{"compound": "Sc4TeS2", "space_group": "R-3m", "system": "V_Sc (q = 0) defect, Sc-rich", "method": "ML-r2SCAN+rVV10", "E_form [eV]": 1.15}
{"compound": "amorphous Si86Ti14 oxynitride with 7% N", "method": "ML-HSE06", "remark": "a learned potential made the glass", "predicted energy gap including band tails [eV]": 3.94}
{"compound": "amorphous tantalum magnesium scandium oxide (Ta0.74Mg0.16Sc0.1O2.16)", "method": "ML-r2SCAN with HSE06's shift", "remark": "a learned potential made the glass; this method failed a lab check", "predicted Tauc gap [eV]": 4.78}
{"compound": "strontium cobalt nickel arsenide Sr3Co2Ni4As6", "space_group": "P4/mmm", "system": "(102)-oriented surface", "method": "ML-r2SCAN", "vacuum work function [eV]": 3.86}
{"compound": "Pmn21 Cu2HgSiSe4(010) on R-3c AlF3(01-12)", "method": "ML-r2SCAN+rVV10 with HSE06 band edges", "hole barrier from Cu2HgSiSe4 into AlF3 [eV]": 6.94}
{"compound": "Ag5GeTe6", "space_group": "C2/m", "method": "ML-r2SCAN+rVV10", "shear modulus [GPa]": 20.9}
{"compound": "Ba-Zn-In compound BaZn4In6", "space_group": "P-6m2", "system": "Ba vacancy (V_Ba) diffusion, path: the easiest", "method": "ML-r2SCAN on a learned potential's paths", "migration barrier Em [eV]": 2.53}
{"compound": "Y-Ni-Ga compound Y2Ni3Ga", "space_group": "Cmmm", "method": "ML-r2SCAN", "predicted Eg [eV]": 0.00}